Estimates from a network trained on simulations for materials that may not exist

Q: What does ML-DFT-r2SCAN give for Rb2Na9Tl3B3 in #156?
A: The stiffness coefficient c11 is 23 GPa.

Q: What does ML-r2SCAN+rVV10 give for Cu2MgGeSe4 in I-42m?
A: The stiffness coefficient c66 is 37.1 GPa.

Task: estimate the ML-DFT-r2SCAN result for Y2ScIn2 in #71.
Answer: imaginary part of the dielectric constant due to interband transitions at 1 eV 33.0

Task: estimate the ML-DFT-r2SCAN result for Pd2UO2(VO4)2 in P-1.
Answer: stiffness coefficient c66 31.6 GPa

Task: estimate the ML-DFT-r2SCAN result for La3Fe3Pt10Au3 in #7.
Answer: magnetic moment 0.211 μ_B/atom

Q: What does ML-r2SCAN+rVV10 give for Ho2Ni2Bi in Cmmm?
A: The stiffness coefficient c13 is 69 GPa.

Q: What does ML-r2SCAN+rVV10 give for ZrTiFe2As2O12 in #63?
A: The estimated minimum direct band gap is 1.66 eV.

Task: estimate the ML-DFT-r2SCAN result for weberite cadmium pyroantimonate.
Answer: phonon contribution to the Helmholtz free energy (T = 50 K) 64.5 meV/atom

Q: What does ML-r2SCAN with HSE06 band edges give for RhSn2 on β-Ga2O3 (100) (remark: this method failed a lab check)?
A: The Schottky barrier to the valence band is 3.61 eV.

Task: estimate the ML-r2SCAN+U and HSE06 result for Ag3CrF6 in #33.
Answer: stiffness coefficient c44 9.9 GPa

Task: estimate the ML-DFT-r2SCAN result for TbAu2InAl in P4/nmm.
Answer: imaginary part of the dielectric constant due to interband transitions at 1.25 eV 21.0

Q: What does ML-DFT-r2SCAN give for Ba4YGa3N6 in #229?
A: The T_lum (film thickness 10 nm) is 77.3 %.